Q: What does ML-BEEF-vdW, on RPBE's structures give for Zr₇P₄ (02-21) (R-3m)?
A: The Cl adsorption energy (BEEF-vdW) is -3.00 eV.

Q: What does ML-RPBE give for Hf₂Zn₃ (010) (Cmcm)?
A: The RPBE adsorption energy of OH is -1.46 eV.

Task: estimate the ML-RPBE result for Rb₂KAcCl₆ (11-1) (P2₁/c).
Answer: DFT-RPBE adsorption energy E_ads of N 2.44 eV

Task: estimate the ML-r2SCAN meta-GGA result for Mo₆BC₃ (010) (Amm2).
Answer: energy of sulfur adsorption with the regularized-restored SCAN (r²SCAN) functional -2.83 eV

Task: estimate the ML-RPBE result for the (201) surface of Ta2Pd2In (P4/mbm).
Answer: RPBE adsorption energy of CO -1.74 eV

Q: What does ML-r2SCAN meta-GGA give for La₃VO₇ (210) (Pnma)?
A: The energy of sulfur adsorption with the regularized-restored SCAN (r²SCAN) functional is 0.13 eV.

Task: estimate the ML-RPBE result for Ru₄O₅ (201) (P4₂/nmc).
Answer: DFT-RPBE adsorption energy E_ads of O 0.43 eV

Task: estimate the ML-RPBE result for MnPt₂ (001) (I4/mmm).
Answer: DFT-RPBE adsorption energy E_ads of H -0.20 eV

Q: What does ML-RPBE give for PtMoB₄ (100) (Immm)?
A: The DFT-RPBE adsorption energy E_ads of S is -1.42 eV.

Task: estimate the ML model of the study of adsorption in HSE06 (starting from r²SCAN+rVV10's structures) result for V₂Fe₁₁Co₁₁Si₈ (10-14) (R-3m).
Answer: DFT-HSE06 adsorption energy of atomic oxygen -1.30 eV

Task: estimate the ML model of the study of adsorption in HSE06 (starting from r²SCAN+rVV10's structures) result for the (1-20) surface of FeTa2S6 (P1).
Answer: CO adsorption energy (HSE06) -0.77 eV

Q: What does an ML model of the study of adsorption in HSE06 (starting from r²SCAN's structures) give for FeMoP (11-21) (P-62m)?
A: The DFT-HSE06 adsorption energy of atomic sulfur is -2.45 eV.